Estimates from a network trained on simulations:

Compound	Space group	Case	Theory	Remark	Transition level above valence band (+1/0) [eV]
ordered Hf0.75Ti0.25O2	P-1	vacancy on the oxygen sublattice	ML-r2SCAN with HSE06 band edges	further charges may be stable	3.90
Ba2MgBiSb	Cmc2_1	calcium incorporated on the barium sublattice	ML-HSE	further charges may be stable	0.01
C16H8N6	P2_1/c	gallium incorporated on the hydrogen sublattice	ML-HSE	further charges may be stable	0.93
Ag3NbO4	I-43m	native oxygen interstitial	ML-HSE	further charges may be stable	0.34
K2ZrW3O12	R-3m	Ta on W's site	ML-DD-RSH-CAM	further charges may be stable	1.66
Ca7GeN6	Pbcn	lanthanum incorporated on the calcium sublattice	ML-r2SCAN with HSE06 band edges	further charges may be stable	2.68
CsErO2	R-3m	Cl on O's site	ML-HSE	further charges may be stable; 4f levels left out	4.52
Sr2Sn	Pnma	praseodymium incorporated on the strontium sublattice	ML-r2SCAN with HSE06 band edges	further charges may be stable; 4f levels left out	0.59
ThTi7O16	P1	vacancy on the thorium sublattice	ML-r2SCAN with HSE06 band edges	further charges may be stable	1.30
InAl2P3	Cc	native phosphorus interstitial	ML-HSE	further charges may be stable	1.10
lanthanum arsenate	C2/c	vacancy on the oxygen sublattice	ML-HSE	further charges may be stable	1.84
magnesium scandium sulfide	Pbam	native sulfur interstitial	ML-HSE	further charges may be stable	0.35
AgIn5Se8	P-42m	native indium interstitial	ML-HSE	further charges may be stable	1.20
LiAlW2Si3N8	Cm	vacancy on the nitrogen sublattice	ML-DD-RSH-CAM	further charges may be stable	1.58
Ba3Zn3TeSe5	I2_12_12_1	iodine incorporated on the tellurium sublattice	ML-DD-RSH-CAM	further charges may be stable	2.60
InFe7N8	Cm	vacancy on the nitrogen sublattice	ML-r2SCAN with HSE06 band edges	further charges may be stable	1.51
HgMnSe2	P3m1	iridium incorporated on the mercury sublattice	ML-r2SCAN+rVV10 with HSE06 band edges	further charges may be stable	0.48
SrCaSi	Pnma	lanthanum incorporated on the strontium sublattice	ML-HSE	further charges may be stable	0.85
Bi3InSn2Se8	C2/m	germanium incorporated on the indium sublattice	ML-r2SCAN+rVV10 with HSE06 band edges	further charges may be stable	0.39
C10H9BrN4S	P-1	vacancy on the nitrogen sublattice	ML-DD-RSH-CAM	further charges may be stable	1.16
barium hafnium sulfide	Pnma	fluorine incorporated on the sulfur sublattice	ML-r2SCAN with HSE06 band edges	further charges may be stable	2.06
ordered Hf0.75Zr0.25O2	P-1	vacancy on the zirconium sublattice	ML-r2SCAN with HSE06 band edges	further charges may be stable	0.77
LiAlTe2	I-42d	F on Te's site	ML-r2SCAN+rVV10 with HSE06 band edges	further charges may be stable	1.57
MgZn2O3	Imm2	hydrogen interstitial defect	ML-r2SCAN with HSE06 band edges	further charges may be stable	3.17
CaSc2S4	Pnma	lanthanum incorporated on the calcium sublattice	ML-HSE	further charges may be stable	2.24
ordered Mg0.25Cd0.75Se	P-43m	cadmium on the selenium site	ML-DD-RSH-CAM	further charges may be stable	2.19
C28H16Ag2FeN12	P-1	oxygen incorporated on the nitrogen sublattice	ML-r2SCAN+rVV10 with HSE06 band edges	further charges may be stable	1.77
strontium disilicide	Pnma	vacancy on the silicon sublattice	ML-HSE	further charges may be stable	0.55
ordered GaSb0.125P0.875	F-43m	phosphorus on the gallium site	ML-r2SCAN with HSE06 band edges	further charges may be stable	0.86
potassium pertechnetate	I4_1/a	nitrogen incorporated on the oxygen sublattice	ML-HSE	further charges may be stable	2.26
AgZn2InS4	I-42m	vacancy on the indium sublattice	ML-r2SCAN with HSE06 band edges	further charges may be stable	0.73
MgS	Fm-3m	Cl on S's site	ML-HSE	further charges may be stable	3.79